Machine-learning estimates, not calculations

## NdCd(111) (Pm-3m) on a MnPt(110) (P4/mmm) substrate
estimated r²SCAN+rVV10 results
work of separation per unit area: 2.89 J/m2

## RuSi(100) (P2<sub>1</sub>3) on a ZnCO<sub>3</sub>(10-14) (R-3c) substrate
estimated r²SCAN+rVV10 results
work of separation per unit area: 0.66 J/m2

## Pb(001) on HfO2(100) (polar orthorhombic hafnia structure)
estimated r²SCAN+rVV10 results
remark: this method failed a lab check: a work of adhesion's change between two substrates
interface separation energy: 0.45 J/m2

## Mo<sub>2</sub>B(001) (I4/mcm) on a La<sub>3</sub>TaO<sub>7</sub>(001) (Cmcm) substrate
estimated r²SCAN+rVV10 results
remark: this method failed a lab check: work of separation
work of separation per unit area: 1.74 J/m2

## Fm-3m Be2C(111) on P4bm Ba2TiSi2O8(110)
estimated r²SCAN+rVV10 results
work of separation per unit area: 1.8 J/m2

## KErS<sub>2</sub>(10-14) (R-3m) on a CsPbCl<sub>3</sub>(110) (Pm-3m) substrate
estimated r²SCAN+rVV10 results
work of separation per unit area: 0.36 J/m2

## Mo(100) (Im-3m) on a LaGa<sub>2</sub>(0001) (P6/mmm) substrate
estimated r²SCAN+rVV10 results
work of separation per unit area: 3.73 J/m2

## Ta<sub>2</sub>B(001) (I4/mcm) on a ZrSiS(001) (P4/nmm) substrate
estimated r²SCAN+rVV10 results
work of separation per unit area: 2.78 J/m2

## Ta<sub>2</sub>N(10-10) (P-31m) on a Cu(111) (Fm-3m) substrate
estimated r²SCAN+rVV10 results
work of separation per unit area: 3.34 J/m2

## ScSi(010) (Cmcm) on a TiB<sub>2</sub>(10-12) (P6/mmm) substrate
estimated r²SCAN+rVV10 results
work of separation per unit area: 2.61 J/m2

## Na(110) on NbN(001) (rock salt structure)
estimated r²SCAN+rVV10 results
remark: this method has passed no lab check, and failed one on pairs that react
interface separation energy: 0.76 J/m2

## TiC(100) (Fm-3m) on a TiO<sub>2</sub>(101) (P4<sub>2</sub>/mnm) substrate
estimated r²SCAN+rVV10 results
remark: this method failed a lab check: work of separation
work of separation per unit area: 1.15 J/m2

## ZrH<sub>2</sub>(101) (I4/mmm) on a SrMg(111) (Pm-3m) substrate
estimated r²SCAN+rVV10 results
work of separation per unit area: 1.61 J/m2

## B<sub>2</sub>O<sub>3</sub>(01-11) (P3<sub>1</sub>21) on a GaSb(110) (F-43m) substrate
estimated r²SCAN+rVV10 results
work of separation per unit area: 0.22 J/m2

## LaZn(110) (Pm-3m) on a BaSb<sub>2</sub>O<sub>6</sub>(10-11) (P-31m) substrate
estimated r²SCAN+rVV10 results
remark: this method failed a lab check: work of separation
work of separation per unit area: 2.91 J/m2

## P6/mmm ThNi2(0001) on Pm-3m PrMg(111)
estimated r²SCAN+rVV10 results
work of separation per unit area: 3.09 J/m2

## P63/mmc Zr(10-11) on Pm-3m Sc3InN(110)
estimated r²SCAN+rVV10 results
work of separation per unit area: 2.61 J/m2

## Al(111) (Fm-3m) on a Ni<sub>3</sub>Ge(100) (Pm-3m) substrate
estimated r²SCAN+rVV10 results
work of separation per unit area: 5.15 J/m2

## GaF<sub>3</sub>(10-14) (R-3c) on an InGaAs<sub>2</sub>(112) (P-4m2) [zincblende (110)] substrate
estimated r²SCAN+rVV10 results
work of separation per unit area: 0.81 J/m2

## TbTe(100) (Fm-3m) on a Ba<sub>2</sub>HfS<sub>4</sub>(001) (I4/mmm) substrate
estimated r²SCAN+rVV10 results
remark: this method failed a lab check: work of separation
work of separation per unit area: 0.5 J/m2

## Nb<sub>2</sub>B<sub>3</sub>(010) (Cmcm) on a WTe<sub>2</sub>(001) (Pmn2<sub>1</sub>) substrate
estimated r²SCAN+rVV10 results
work of separation per unit area: 1.67 J/m2

## Na(110) (Im-3m) on a VIr<sub>3</sub>(110) (Pm-3m) substrate
estimated r²SCAN+rVV10 results
work of separation per unit area: 1.79 J/m2

## P6/mmm SrAg5(10-10) on R-3m Sb2Te3(0001)
estimated r²SCAN+rVV10 results
remark: this method failed a lab check: work of separation
work of separation per unit area: 1.09 J/m2

## Ir(111) (Fm-3m) on a PrCd(100) (Pm-3m) substrate
estimated r²SCAN+rVV10 results
work of separation per unit area: 4.25 J/m2

## YRh<sub>2</sub>(111) (Fd-3m) on a Ti<sub>3</sub>AlC<sub>2</sub>(0001) (P6<sub>3</sub>/mmc) substrate
estimated r²SCAN+rVV10 results
work of separation per unit area: 3.81 J/m2

## MoO<sub>2</sub>(010) (P2<sub>1</sub>/c) on a BeO(0001)B (P6<sub>3</sub>mc) substrate
estimated r²SCAN+rVV10 results
remark: this method failed a lab check: work of separation
work of separation per unit area: 1.34 J/m2

## AuSn<sub>4</sub>(010) (Ccce) on an InGaSb<sub>2</sub>(001) (P-4m2) [zincblende (100)] substrate
estimated r²SCAN+rVV10 results
remark: this method failed a lab check: work of separation
work of separation per unit area: 1.08 J/m2

## BaSiN<sub>2</sub>(010) (Cmce) on a LaGaO<sub>3</sub>(100) (Pnma) substrate
estimated r²SCAN+rVV10 results
work of separation per unit area: 0.68 J/m2

## Fm-3m Co(100) on F-43m InSb(110)
estimated r²SCAN+rVV10 results
remark: this method failed a lab check: work of separation
work of separation per unit area: 2.14 J/m2

## CaSe(100) (Fm-3m) on a NaCl(110) (Fm-3m) substrate
estimated r²SCAN+rVV10 results
work of separation per unit area: 0.35 J/m2

## Ru(10-11) (P6<sub>3</sub>/mmc) on a Li<sub>2</sub>ZrF<sub>6</sub>(20-21) (P-31m) substrate
estimated r²SCAN+rVV10 results
remark: this method failed a lab check: work of separation
work of separation per unit area: 0.31 J/m2

## Tl(10-10)/K₂PtCl₄(100) junction
estimated r²SCAN+rVV10 results
remark: this method failed a lab check: work of separation
work of separation per unit area: 0.25 J/m2